A fitted model's guesses for known or invented materials (not calculations).

formula  symmetry  functional  remark  result
PbIr2O5  Pm  ML-DFT (r2SCAN)  -  site magnetic moment (max.) 0.270 μB
Ni5Al6O8(AsO4)4  C2/m  ML-r²SCAN+U+rVV10  -  ZPE 82 meV atom⁻¹
CsCo32Sn4  R-3m  ML-DFT (r2SCAN)  -  reflectance at a wavelength of 633 nm 60.1 %
K3ZnI5  I4/mcm  ML-r²SCAN+rVV10 shifted to the HSE06 gap  -  direct absorption edge (α = 10 μm⁻¹) 4.87 eV
Sc3Fe2O6  I4/mmm  ML-r²SCAN+U  -  ΘD 549 K
amorphous Sn49Zn31In20 oxide  -  ML-r²SCAN+rVV10  a learned potential made the glass  average cation CN 5.39
U4CuIn  F-43m  ML-DFT (r2SCAN)  -  reflectivity at the bottom of the spectral dip 60.4 %
Ag4GeO4  P42/n  ML-DFT (r2SCAN)  -  F_vib(200 K) 24.1 meV atom⁻¹
La3Te2S  Immm  ML-r²SCAN+rVV10  -  C66 17.6 GPa
CsGa(HTaO4)2  P21/c  ML-hybrid DFT (HSE06)  -  bandgap calculated with spin–orbit coupling (SOC) 5.52 eV
Cu2CdSiTeO3  Cm  ML-DFT (r2SCAN)  -  C11 142 GPa
CuWO4  I41/a  ML-r²SCAN shifted to the HSE06 gap  -  refractive index nc at 589 nm 2.21
Cd(NH3)2C2O4  C2/c  ML-r²SCAN+U+rVV10 and HSE06  -  intensity of the strongest infrared line 1769 km/mol
Sn19H16N4O  Cc  ML-r²SCAN+rVV10 shifted to the HSE06 gap  -  Vd 5.98
Pd8Ge2Sb  C2/m  ML-DFT (r2SCAN)  -  Im ε_inter at ħω = 1.5 eV 20.2
Mn(BF4)F  C2/c  ML-r²SCAN+U and HSE06  -  largest ωLO among the polar modes 1170 cm-1